At the ML model of a learned potential level, amorphous Ga₈Ge₅Te₄₃Se₄₄ (at.%) shows a density of 4.99 g/cc. At the ML-r2SCAN meta-GGA level, cubic Sr₃TeO₆ (Pa-3) (at 300 K) shows a monoisotopic lattice thermal conductivity of 2.58 W/m·K. At the ML-r2SCAN meta-GGA level, Ta/β-Ga₂O₃(-201) shows an interfacial energy per unit area (γ_int) of -1.88 J/m². At the ML-r2SCAN meta-GGA level, the (112) surface of Mg2TeSe (P-4m2) (from the bulk band edges) shows an ionization potential (IP) of 6.11 eV. According to ML-r2SCAN meta-GGA, monoclinic Nb₄Ga₆CuNi₂Rh₂ (P2/m) has a bulk modulus of 180 GPa. According to ML-HSE06 hybrid DFT, orthorhombic Li₂YSb₅O₁₅ (Cmmm) has a high-frequency dielectric constant of 3.67. At the ML-r2SCAN with HSE06's shift level, amorphous (SiO₂)₀.₆₃₅(Ga₂O₃)₀.₁₁₄(WO₃)₀.₁₆₈(In₂O₃)₀.₀₈₄ (remark: a learned potential made the glass; this method failed a lab check) shows an estimated Tauc band gap of 4.56 eV. According to ML-r2SCANh, CaSc2HfO6 (R3) has a static relative permittivity of 16.4. At the ML-r2SCAN meta-GGA level, Ba5In2 (C2/c) shows an estimated Eg of 0.00 eV. According to ML-HSE06 hybrid DFT, amorphous Al80Se13Sc7 oxide (remark: a learned potential made the glass) has an estimated E_gap (incl. tail states) of 4.97 eV. At the ML-r2SCAN+rVV10 level, orthorhombic H₁₇C₂₁SN₃O₃ (Amm2) shows a bulk modulus of 14.2 GPa. According to ML-r2SCAN meta-GGA, Na2LiRhH4 (I4/mmm) has a conduction-band effective mass of 0.39 m_0.